ML estimates for possibly hypothetical materials.

[ML-r²SCAN+rVV10 with HSE06 band edges] Al2O3 (0001) (corundum structure)/Rh (111) interface: electron barrier = 5.66 eV
[ML-r²SCAN+rVV10 with HSE06 band edges] LiNbO3 (11−20) (lithium niobate structure)/Ru (0001) interface: electron barrier = 1.24 eV
[ML-r²SCAN+rVV10 with HSE06 band edges] LaPO4 (010) (monazite structure)/Au (111) interface: electron barrier = 4.42 eV
[ML-r²SCAN+rVV10 with HSE06 band edges] Al3Sc(111) on CaZrO3(001) (orthorhombic perovskite structure): electron barrier = 1.23 eV
[ML-r²SCAN+rVV10 with HSE06 band edges] Ru(0001) on NaTaO3(001) (orthorhombic perovskite structure): electron barrier = 0.49 eV
[ML-r²SCAN+rVV10 with HSE06 band edges] BeAl2O4 (101) (olivine structure)/Ag (111) interface: electron barrier = 4.83 eV
[ML-r²SCAN+rVV10 with HSE06 band edges] YVO4 (100) (zircon structure)/W (110) interface: electron barrier = 0.39 eV
[ML-r²SCAN+rVV10 with HSE06 band edges] Mg-terminated KMgF3 (001) (cubic perovskite structure)/Zn (0001) interface: electron barrier = 4.55 eV
[ML-r²SCAN+rVV10 with HSE06 band edges] B2O3 (01−11) (trigonal boria structure)/Ta (110) interface: electron barrier = 3.28 eV
[ML-r²SCAN+rVV10 with HSE06 band edges] LaAlO3 (10−10) (rhombohedral perovskite structure)/V (110) interface: electron barrier = 1.37 eV
[ML-r²SCAN+rVV10 with HSE06 band edges] PbWO4 (101) (scheelite structure)/Zn (0001) interface: electron barrier = 1.79 eV
[ML-r²SCAN+rVV10 with HSE06 band edges] InTaO4 (−111) (wolframite structure)/Pt3Sn (111) interface: electron barrier = 2.49 eV